Compound; Symmetry; Theory; Absorption cross section per particle volume (C_abs/V) for a small sphere immersed in water, 700 to 1350 nm [μm²/μm³]
orthorhombic Bi3Y2Nb; Immm, No. 71; ML-r2SCAN+rVV10; 5.6
orthorhombic IrWNb6; Amm2, No. 38; ML-r2SCAN; 3.0
hexagonal SnCoMg; P-62m, No. 189; ML-r2SCAN; 4.5
tetragonal Al3Co2; I4/mmm, No. 139; ML-r2SCAN; 6.8
tetragonal Ga3Ta4Sr; P4/mmm, No. 123; ML-r2SCAN; 5.4
TeMg12Au6; R-3m; ML-r2SCAN; 3.4
orthorhombic WLuBa2O6; Fmm2, No. 42; ML-r2SCAN; 4.1
tetragonal AlCo2Nb2; P4/mbm, No. 127; ML-r2SCAN; 3.2